Estimates from a network trained on simulations for known or invented materials

With ML-r2SCAN+rVV10 with HSE06 band edges, we obtain for copper replacing cadmium in rhombohedral CdInSbTe (R3m, No. 160) (in the growth that favours it most) (remark: further charges may be stable) a formation energy with Fermi level in mid gap of 0.45 eV. With an ML model of the study of a defect (r2SCAN, against HSE06's band edges), we obtain for interstitial Li in La2Mo3O12 (Pbcn) (remark: further charges may be stable) a defect's formation energy in mid-gap, under the growth that favours it of -0.56 eV. Calculations on a sulfur interstitial in rhombohedral Ge2SSe (R3m, No. 160) (in the growth that favours it most) with ML-r2SCAN+rVV10 with HSE06 band edges (remark: further charges may be stable) yield a formation energy with Fermi level in mid gap of 0.55 eV. With ML-r2SCAN with HSE06 band edges, we obtain for germanium replacing nitrogen in triclinic Ba2La2HfTi3O10N2 (P1, No. 1) (in the growth that favours it most) (remark: further charges may be stable) a formation energy with Fermi level in mid gap of 2.61 eV. With an ML model of the study of a defect (r2SCAN, against HSE06's band edges), we obtain for the silver interstitial in monoclinic Cu2In2TeS3 (C2, No. 5) (remark: further charges may be stable) a defect's formation energy in mid-gap, under the growth that favours it of 1.25 eV. With ML-r2SCAN+rVV10 with HSE06 band edges, we obtain for P on K's site in KNa6Cu2P3 (P-1) (in the growth that favours it most) (remark: further charges may be stable) a formation energy with Fermi level in mid gap of 1.64 eV. Calculations on the hydrogen interstitial in tetragonal ZnCN2 (I-42d, No. 122) with an ML model of the study of a defect (r2SCAN, against HSE06's band edges, with one trapped carrier's self-interaction removed) (remark: further charges may be stable) yield a defect's formation energy in mid-gap, under the growth that favours it of 1.77 eV. With ML-r2SCAN+rVV10 with HSE06 band edges, we obtain for nickel replacing indium in hexagonal InSb (indium antimonide) (P63mc, No. 186) (in the growth that favours it most) (remark: further charges may be stable) a formation energy with Fermi level in mid gap of 1.67 eV. With an ML model of the study of a defect (r2SCAN+rVV10, against HSE06's band edges), we obtain for interstitial H in AlSiTe (R-3m) (remark: further charges may be stable) a defect's formation energy in mid-gap, under the growth that favours it of 1.33 eV. With an ML model of the study of a defect (r2SCAN, against HSE06's band edges), we obtain for neodymium replacing copper in monoclinic Cu6Zn3Sn3Se4S8 (Cm, No. 8) (remark: further charges may be stable) a defect's formation energy in mid-gap, under the growth that favours it of 2.52 eV. Calculations on La on Sr's site in SrMg2P2 (P-3m1) (in the growth that favours it most) with ML-r2SCAN+rVV10 with HSE06 band edges (remark: further charges may be stable) yield a formation energy with Fermi level in mid gap of -0.49 eV. With ML-r2SCAN with HSE06 band edges, we obtain for silicon replacing aluminum in orthorhombic SrAl2S4 (strontium aluminum sulfide) (Fddd, No. 70) (in the growth that favours it most) (remark: further charges may be stable) a formation energy with Fermi level in mid gap of 0.34 eV. With ML-r2SCAN+rVV10 with HSE06 band edges, we obtain for europium replacing sodium in monoclinic K2NaPaTe4 (potassium sodium protactinium telluride) (P2/m, No. 10) (in the growth that favours it most) (remark: further charges may be stable) a formation energy with Fermi level in mid gap of -0.09 eV. With an ML model of the study of a defect (r2SCAN+rVV10, against HSE06's band edges), we obtain for the fluorine interstitial in monoclinic PdSiS3 (C2/m, No. 12) (remark: further charges may be stable) a defect's formation energy in mid-gap, under the growth that favours it of 1.55 eV. With ML-r2SCAN with HSE06 band edges, we obtain for cobalt replacing zinc in trigonal MgZn4O5 (magnesium zinc oxide) (P3m1, No. 156) (in the growth that favours it most) (remark: further charges may be stable) a formation energy with Fermi level in mid gap of 0.04 eV. With ML-r2SCAN with HSE06 band edges, we obtain for sulfur replacing arsenic in monoclinic CsSr4YAs4 (cesium strontium yttrium arsenide) (C2/m, No. 12) (in the growth that favours it most) (remark: further charges may be stable) a formation energy with Fermi level in mid gap of 0.25 eV.